# Machine-learning estimates for real and hypothetical materials

formula  space group  case  theory  remark  (0/+) level relative to the valence band maximum [eV]
cubic yttrium nickel antimonide (YNiSb)  F-43m  antimony-site sulfur  ML-DFT-HSE06  further charges may be stable  0.37